Read every value below as a machine-learned estimate of what the stated method would give, not as a calculation or measurement. Some random noise has been added.

Note on the first-neighbour pair formed by a single vanadium interstitial and interstitial Fe in Si (remark: all defects neutral): defect-pair binding energy with surrogate HSE06 is 1.5 eV.
The surrogate HSE06 result for the sequential binding energy (energy with which the preformed neutral cluster holds one further neutral interstitial) of silicon containing interstitial C attached to a vacancy with three C on neighbouring lattice sites is 2.89 eV.
The short answer is that the surrogate HSE06 incremental binding energy (separate cluster and interstitial minus the combined complex, all neutral) for a vacancy whose nearest neighbours include one Be in silicon after capturing one Ru atom in an interstitial position is about 4.01 eV.
Applied to a complex of interstitial Pt and the S_i defect at nearest-neighbour separation in germanium (remark: all defects neutral), surrogate HSE06 gives the defect-pair binding energy as 0.59 eV.
For the sequential binding energy (energy with which the preformed neutral cluster holds one further neutral interstitial) of germanium containing a single Ru interstitial attached to a single B3V defect, surrogate HSE06 yields 4.14 eV.
The table lists the surrogate HSE06 incremental binding energy (separate cluster and interstitial minus the combined complex, all neutral) for the defect in Ge (Fd-3m) made by adding an extra Pt atom between lattice sites to a vacant site bordered by three In in substitutional positions as about 2.1 eV.
For the complex formed when an extra S atom between lattice sites joins a vacancy whose nearest neighbours include two In in germanium, the incremental binding energy (separate cluster and interstitial minus the combined complex, all neutral) expected from surrogate HSE06 is 3.6 eV.
Using surrogate HSE06, we find that the binding energy (cost of moving the two defects far apart, all species neutral) for a substitutional Br atom directly beside a single C interstitial in Si is 2.0 eV.
If you need the pairing energy (isolated neutral defects minus neutral pair, positive if bound) for the La-on-Ge substitution and the B-on-Si substitution in adjacent positions in the SiGe, ordered as zinc blende (the real alloy is random) lattice, surrogate HSE06 gives about 0.76 eV.
Our surrogate HSE06 estimate of the pair binding energy for the nearest-neighbour configuration of the Cu_i defect and Be occupying one Si site in SiGe, ordered as zinc blende (the real alloy is random) (remark: all defects neutral) is 1.67 eV.
[surrogate HSE06] The overall binding energy for the dopant-decorated vacancy InAl2V in Ge (remark: all defects neutral) is 2.13 eV.
